These calculated values have been blurred a little, so none is exact

Crystal & Space group & System & Method & Remark & Result \\
\hline
4H-SiC & P63mc & Cl on C's site next to N on C's site & approximate HSE06 & Cl_C–N_C(+4) may not be converged & (+4/+3) transition level below the conduction band 2.38 eV \\
B1 magnesium monoxide & - & aluminum-boron pair ($\mathrm{Al_{Mg}}$–$\mathrm{B_{Mg}}$) & approximate HSE06 & Al_Mg–B_Mg can rearrange into a lower defect & E$_b$ for ($\mathrm{Al_{Mg}}$–$\mathrm{B_{Mg}}$)$^{+1}$ formed from $\mathrm{Al_{Mg}}^{+1}$ + $\mathrm{B_{Mg}}^{0}$ (> 0 is attractive) 0.22 eV \\
zincblende gallium monoarsenide & F$\bar{4}$3m & boron-carbon pair ($\mathrm{B_{Ga}}$–$\mathrm{C_{As}}$) & approximate HSE06 & - & E$_b$ for ($\mathrm{B_{Ga}}$–$\mathrm{C_{As}}$)$^{-1}$ formed from $\mathrm{B_{Ga}}^{0}$ + $\mathrm{C_{As}}^{-1}$ (> 0 is attractive) -0.36 eV \\
bixbyite diindium trioxide & Ia$\bar{3}$ & gallium-hafnium pair ($\mathrm{Ga_{In}}$–$\mathrm{Hf_{In}}$) & approximate HSE06 & - & E$_b$ for ($\mathrm{Ga_{In}}$–$\mathrm{Hf_{In}}$)$^{+1}$ formed from $\mathrm{Ga_{In}}^{0}$ + $\mathrm{Hf_{In}}^{+1}$ (> 0 is attractive) -0.02 eV \\
α-quartz SiO2 & P3221 & Ge on Si's site next to interstitial Cu & approximate HSE06 & - & E$_b$ for ($\mathrm{Ge_{Si}}$–$\mathrm{Cu_{i}}$)$^{+2}$ formed from $\mathrm{Ge_{Si}}^{0}$ + $\mathrm{Cu_{i}}^{+2}$ (> 0 is attractive) 0.25 eV \\
monoclinic ZrO2 & P21/c & Ca on Zr's site next to interstitial F & approximate HSE06 & Ca_Zr–F_i(-1) can rearrange into a lower defect; the host may rearrange around Ca_Zr–F_i(-1); Ca_Zr–F_i can rearrange into a lower defect & (−1/−3) transition level below the conduction band 3.3 eV \\
wurtzite gallium mononitride & P6$_3$mc & carbon-vacancy pair ($\mathrm{C_{N}}$–$\mathrm{V_{Ga}}$) & approximate HSE06 & C_N–v_Ga(0) can rearrange into a lower defect; C_N–v_Ga can rearrange into a lower defect & (0/−3) transition level above the valence band 2.45 eV \\
cubic scandium sesquioxide & - & hydrogen-hydrogen pair ($\mathrm{H_{i}}$–$\mathrm{H_{i}}$) & approximate HSE06 & - & (+2/0) transition level above the valence band 3.5 eV \\
HfZrO$_4$ (hafnium zirconate) & Pc & nitrogen-tantalum pair ($\mathrm{N_{O}}$–$\mathrm{Ta_{Hf}}$), modeled as an ordered alloy & approximate HSE06 & - & (+2/0) transition level below the conduction band 4.12 eV \\
zircon-type hafnium(IV) silicate & - & titanium-yttrium pair ($\mathrm{Ti_{Hf}}$–$\mathrm{Y_{Hf}}$) & approximate HSE06 & - & E$_b$ for neutral defects (> 0 is attractive) 0.28 eV \\
cubic Y2O3 & Ia-3 & vacancy of Y next to interstitial H & approximate HSE06 & the host may rearrange around v_Y–H_i(+2); the host may rearrange around v_Y–H_i(+1) & (+2/+1) double donor level above the valence band 0.18 eV \\
zincblende indium monophosphide & - & arsenic diffusing interstitially, q=+1 & approximate r²SCAN & The lowest form's or the saddle's largest moves, in the smaller cell and then in HSE06, add up to over 0.8 Å, so HSE06's value is less sure & three-dimensional migration energy 0.92 eV \\
Rh & Fm-3m & Sn migration by the vacancy mechanism, fcc, on Rh's site, paired with a vacancy of Rh & approximate r²SCAN & - & three-dimensional migration energy 2.04 eV \\
2H-WS2 & P63/mmc & C on S's site next to Re on W's site & approximate HSE06 & the donor level of Re_W is probably too deep & E$_b$ for E$_F$ at the VBM (> 0 is attractive) 0.34 eV \\
beta-Ga2O3 & C2/m & Li on Ga's site next to interstitial Li & approximate HSE06 & - & E$_b$ for ($\mathrm{Li_{Ga}}$–$\mathrm{Li_{i}}$)$^{-1}$ formed from $\mathrm{Li_{Ga}}^{-2}$ + $\mathrm{Li_{i}}^{+1}$ (> 0 is attractive) 1.62 eV \\
baddeleyite-type hafnium(IV) oxide & - & barium-tungsten pair ($\mathrm{Ba_{Hf}}$–$\mathrm{W_{Hf}}$) & approximate HSE06 & the host may rearrange around Ba_Hf–W_Hf(+3); the host may rearrange around Ba_Hf(+1); a lower state of Ba_Hf(+1) may be missing & E$_b$ for Fermi level at the host's own trapped hole's level (> 0 is attractive) -0.41 eV \\